We used a machine-learned model to estimate what the named method would give for every value below; these are not calculations or measurements. Some random noise has been added.

The sequential binding energy (energy with which the preformed neutral cluster holds one further neutral interstitial) that ML-estimated HSE06 hybrid DFT assigns to interstitial Co attached to a cluster of four As substituted next to a vacancy in diamond-cubic germanium (Fd-3m) is 2.3 eV.
The ML-estimated r2SCAN meta-GGA result for the interfacial segregation energy of the Ti interstitial at the junction of Ir and Si(111) (remark: an idealized interface) is -2.1 eV.
The entry for a Cu-for-Ti substitution adjacent to a Ti vacancy in tetragonal strontium titanate (I4/mcm) records the ML-estimated HSE06 hybrid DFT complex binding energy (neutral pair from neutral constituents, positive means attraction) as about -0.6 eV.
For the Au(111)/VSi2(0001) (C40 type) junction incorporating B at a dose of 5.6e14 cm^-2 (remark: this method has passed no lab check, and failed one on pairs that react), the relaxed separation work (lower of the values for leaving the impurity on the film or on the substrate) at the ML-estimated r2SCAN+rVV10 level of theory is 2.4 J/m^2.
Q: What is the ML-estimated r2SCAN meta-GGA segregation energy per dopant atom for the a-CaO/Si(001) heterointerface hosting F at an interstitial site (remark: an idealized interface; a learned potential made the glass)? A: about -1.34 eV.
ML-estimated HSE06 hybrid DFT predicts the incremental interstitial binding energy for an interstitial W atom bound to the dopant-decorated vacancy Al2V in α-germanium (remark: all defects neutral) to be about 3.3 eV.
Result for interstitial Ag next to interstitial Co in monoclinic ZrO2 (P21/c), ML-estimated HSE06 hybrid DFT level, binding energy Eb for neutral pair from neutral constituents (> 0 is attractive): about 0.10 eV.
This section concerns Au(111) on Nb-ended NbB2(0001) (aluminium diboride type) with B at an areal density of 3.0 nm^-2 where the two meet (remark: this method has passed no lab check, and failed one on pairs that react), whose relaxed film-substrate work of separation in ML-estimated r2SCAN+rVV10 is 4.34 J/m^2.
For a system consisting of a pair made of substitutional Cd on the Si site and a F interstitial defect (Cd<sub>Si</sub>–F<sub>i</sub>) in zinc-blende Si<sub>0.5</sub>Ge<sub>0.5</sub> (F-43m, atomically ordered alloy), the ML-estimated HSE06 hybrid DFT pairing energy for neutral defects (positive = bound) is about 0.8 eV.
According to ML-estimated r2SCAN+rVV10, the relaxed interfacial work of separation for the Na(110)/B-ended ZrB2(0001) (aluminium diboride type) boundary decorated with Al at an areal density of 11.5 nm^-2 (remark: this method has passed no lab check, and failed one on pairs that react) equals 1.7 J/m^2.
With ML-estimated r2SCAN meta-GGA, the interfacial dopant segregation energy for one Au atom in an interstitial position at the interface between Rh2Ge and Ge(111) (remark: an idealized interface) is -2.29 eV.
If ML-estimated r2SCAN meta-GGA is used for interstitial Cr sitting between the ScRh (relaxed from COD 2310892) film and the Si(001) surface (remark: an idealized interface), the resulting segregation energy (best interface site versus semiconductor bulk, negative values favour pile-up) is -1.9 eV.
[ML-estimated HSE06 hybrid DFT] The binding energy of the complex (positive means attraction) for neutral defects for the complex formed by Zn-site C and Zn-site Cd (C_Zn–Cd_Zn) in cubic ZnSe is about 0.98 eV.
For reference, the ML-estimated HSE06 hybrid DFT Eb for neutral defects (isolated defects minus complex) for a Si substitutional on Ga next to a Ni substitutional on Ga in zinc blende gallium(III) antimonide is 0.59 eV.
